These calculated values have been blurred a little, so none is exact.

Using approximate DFT-HSE06, we find that the transition level below conduction band (+1/0) for a La substitutional on Zr next to a La substitutional on Zr in monoclinic HfZrO<sub>4</sub> (Pc, ordered alloy structure) (remark: La_Zr–La_Zr(+1) has rearranged away from the named sites; the host may rearrange around La_Zr–La_Zr(+1); a lower state of La_Zr–La_Zr(+1) may be missing; La_Zr–La_Zr(0) has rearranged away from the named sites; the host may rearrange around La_Zr–La_Zr(0)) is about 5.1 eV.
Next is the indium phosphide–In<sub>0.25</sub>Ga<sub>0.75</sub>As heterointerface grown on InP(001), where approximate HSE06+SOC puts the electron barrier from the first layer into the second at -0.47 eV.
The approximate DFT-HSE06 functional places the segregation energy (from the interior of GaAs) for the Sn-for-Al or Sn-for-Ga substitution at the heterointerface of AlAs on (001)-oriented GaAs (1.56 × 10¹⁴ atoms per square centimeter) at about 0.0 eV.
In the approximate r2SCAN+rVV10 with HSE06 band edges description of the bismuth selenide/lead iodide vdW heterojunction, the electron barrier from the lower sheet into the upper is -0.9 eV.
Next is N on C's site next to S on C's site in C (Fd-3m), where approximate DFT-HSE06 puts the metastable transition level below conduction band (+1/0) at 1.50 eV.
The segregation energy (from the interior of Si) that approximate DFT-HSE06 assigns to substitutional Tl on Ge or Si sites at the Ge/Si(110) interface (1.59 × 10¹⁴ atoms per square centimeter) is about -0.4 eV.
Here the migration barrier (within the (0 0 1) plane) for Cl interstitial migration in bulk 2H-WS<sub>2</sub> (charge state -1) (remark: r2SCAN's barrier changed by -0.32 eV from the smaller supercell to the larger, so it may not be converged in the cell's size) is given by approximate DFT-r2SCAN as 1.41 eV.
Modelling the rubidium hexachloroplumbate (111)/magnesium silicide (111) heterojunction with approximate r2SCAN+rVV10 with HSE06 band edges, one finds that the valence offset (film less substrate) is -2.05 eV.
With approximate PBE0, the binding energy (positive if they attract) (H_i(+1) + H_i(+1) → H_i–H_i(+2)) for a H interstitial next to a H interstitial in o-HfO<sub>2</sub> (Pca2<sub>1</sub>) is about -0.40 eV.
Approximate DFT-r2SCAN puts the unrelaxed work of separation for an Ir<sub>3</sub>W/a-Al<sub>2</sub>O<sub>3</sub> stack (remark: a learned potential made the glass) at 1.93 J/m².
We report the approximate DFT-HSE06 binding energy (positive if they attract) (between neutral defects) for interstitial H next to interstitial H in rutile TiO2 (P42/mnm) (remark: sensitive to the host's soft mode) as about 0.11 eV.
Note that the approximate r2SCAN+rVV10 with HSE06 band edges conduction offset (film less substrate) for the Ba<sub>5</sub>Ta<sub>4</sub>O<sub>15</sub>(0001)/lanthanum phosphide (100) heterojunction is about 0.70 eV.
In approximate DFT-HSE06, the binding energy (positive if they attract) (F_O(+1) + N_i(+1) → F_O–N_i(+2)) associated with a N interstitial next to a F substitutional on O in monoclinic HfO<sub>2</sub> (remark: F_O–N_i can rearrange into a lower defect; N_i can rearrange into a lower defect) is 0.18 eV.
If approximate DFT-HSE06 is used for As migration by the interstitial mechanism in In2O3 (Ia-3, bixbyite, charge +5) (remark: r2SCAN's barrier changed by -0.31 eV from the smaller supercell to the larger, so it may not be converged in the cell's size; In r2SCAN a form with the displaced host atom further from the guest, or the host further rearranged, lies up to 0.2 eV below the lowest compact form), the resulting migration barrier (in all three dimensions) is 1.26 eV.
For a Cu interstitial next to a Sn substitutional on Hf in monoclinic HfO<sub>2</sub> (P2<sub>1</sub>/c), we find the approximate DFT-r2SCAN binding energy (positive if they attract) (Sn_Hf(0) + Cu_i(+1) → Sn_Hf–Cu_i(+1)) to be about 0.1 eV.
